Machine-learning estimates, not calculations

## Rh (001) coating on B-terminated MoB2 (0001)
ML-r²SCAN+rVV10 results
remark: this method has passed no lab check, and failed one on pairs that react
work of separation: 5.15 J m-2

## Pd (001) coating on InTaO4 (010)
ML-r²SCAN+rVV10 results
remark: this method failed a lab check: a work of adhesion's change between two substrates
work of separation: 1.45 J m-2

## Pt3Sn (111) coating on CaTiO3 (001)
ML-r²SCAN+rVV10 results
remark: this method failed a lab check: a work of adhesion's change between two substrates
work of separation: 0.95 J m-2

## tetragonal Cu2WS4 (001) covered by tetragonal Mo2B (001)
ML-r²SCAN+rVV10 results
remark: this method failed a lab check: work of separation
work of separation: 2.31 J m-2

## monoclinic Ni3Sn4 (001) covered by orthorhombic BaPd (010)
ML-r²SCAN+rVV10 results
work of separation: 1.25 J m-2

## triclinic HfZrO4 (101) [baddeleyite (-101)] covered by fcc Pt (100)
ML-r²SCAN+rVV10 results
remark: this method failed a lab check: work of separation
work of separation: 1.55 J m-2

## tetragonal Cu2ZnGeS4 (110) covered by cubic BeSe (110)
ML-r²SCAN+rVV10 results
work of separation: 0.74 J m-2

## InSe (0001) (P-6m2) covered by cubic FeRh (100)
ML-r²SCAN+rVV10 results
remark: this method failed a lab check: work of separation
work of separation: 1.92 J m-2

## tetragonal RbN3 (100) covered by monoclinic TaSb2 (10-1)
ML-r²SCAN+rVV10 results
remark: this method failed a lab check: work of separation
work of separation: 0.25 J m-2

## Pbca ZnSb(100) on P4/nmm BiOI(001)
ML-r²SCAN+rVV10 results
work of separation: 0.18 J m-2

## Fm-3m ScAs(100) on I41/amd TiO2(112)
ML-r²SCAN+rVV10 results
remark: this method failed a lab check: work of separation
work of separation: 1.55 J m-2

## cubic LuPd (100) covered by tetragonal Ti4O5 (101)
ML-r²SCAN+rVV10 results
work of separation: 2.83 J m-2

## rock-salt KH (110) covered by cubic YPd3 (100)
ML-r²SCAN+rVV10 results
remark: this method failed a lab check: work of separation
work of separation: 1.49 J m-2

## P6/mmm SrAg5(10-10) on R-3m NaScO2(10-11)
ML-r²SCAN+rVV10 results
remark: this method failed a lab check: work of separation
work of separation: 1.05 J m-2

## rhombohedral CsGeI3 (11-20) covered by c-BN (110)
ML-r²SCAN+rVV10 results
work of separation: 0.22 J m-2

## P63/mmc Mg(10-11) on I4/mmm MoSi2(101)
ML-r²SCAN+rVV10 results
work of separation: 2.31 J m-2